# Learned estimates of DFT results (not simulated directly)

| formula | space group | functional | hole effective mass mh* [m_e] |
|---|---|---|---|
| NiFe2PdO6 | R3 | ML-r²SCAN+U | 3.9 |
| FrClF4 | C2/c | ML-r2SCAN | 14.2 |
| triclinic C₅H₁₁W₂O₅P | P1̄ | ML-r²SCAN+rVV10 | 16.7 |
| monoclinic Li₁₀Y₃Sc₂Bi₅Se₂₀ | P2/m | ML-r²SCAN+rVV10 | 0.55 |
| KCa2Zn2Sb3 | Pnma | ML-r²SCAN+rVV10 | 0.34 |
| PuSe2Cl2 | C2/m | ML-r²SCAN+rVV10 | 3.9 |
| Mg14InCrO16 | Pmmm | ML-r²SCAN+U | 3.5 |
| rhombohedral Y₃AlTe₆ | R3̄ | ML-r2SCAN | 0.59 |
| triclinic AgFeSiO₄ | P1̄ | ML-r²SCAN+U+rVV10 | 7.7 |
| trigonal Cu₂CoCrS₄ | P3̄m1 | ML-r²SCAN+U | 1.79 |
| monoclinic Na₂Te₄O₁₃ | C2/m | ML-r2SCAN | 3.2 |
| rhombohedral Li₄Y₃BiSe₈ | R3̄m | ML-r2SCAN | 0.69 |
| BaWF6 | C2/m | ML-r²SCAN+U | 18.3 |
| triclinic NaZn₂(PO₃)₂(OH)·H₂O | P1̄ | ML-r²SCAN+rVV10 | 6.2 |
| monoclinic K₂SrUTe₄ | P2/m | ML-r²SCAN+rVV10 | 1.46 |
| FrAgCu2Cl4 | I222 | ML-r²SCAN+rVV10 | 1.91 |
| orthorhombic Cs₂ZrZn₂Pt₂S₈ | Pbca | ML-r²SCAN+rVV10 | 2.76 |
| monoclinic Ag₂ScSbO₅ | C2 | ML-r²SCAN+rVV10 | 2.33 |
| Ca5Sb3F | I4/mcm | ML-r²SCAN+rVV10 | 0.32 |
| NaBiO2 | P63/mmc | ML-r2SCAN | 1.45 |
| monoclinic HfZrHg₂Cl₁₂ | C2/m | ML-r²SCAN+rVV10 | 3.4 |
| monoclinic Pd(NO₃)₂·2H₂O | P2₁/c | ML-r²SCAN+rVV10 | 9.7 |
| monoclinic Na₂FeO₃ | C2/m | ML-r²SCAN+U | 6.0 |
| rhombohedral SrBeBiH | R3̄m | ML-r2SCAN | 0.35 |
| orthorhombic Ag₃TaS₄ | Pmn2₁ | ML-r2SCAN | 1.30 |
| trigonal YAgSnCl₆ | P3̄1c | ML-r²SCAN+rVV10 | 1.28 |
| monoclinic Tl₂(OH)I | P2₁/m | ML-r²SCAN+rVV10 | 0.73 |
| trigonal YScTeO₆ | P3̄1c | ML-r2SCAN | 5.0 |
| tetragonal Cs₂ZrBi₂ | I4/mmm | ML-r2SCAN | 0.49 |
| triclinic BaTi₄Te₄S₄ | P1̄ | ML-r²SCAN+U | 1.42 |
| rhombohedral PaHO₂ | R3m | ML-r²SCAN+rVV10 | 1.59 |
| monoclinic N₁₈H₁₁F | P2₁ | ML-r²SCAN+rVV10 | 18.0 |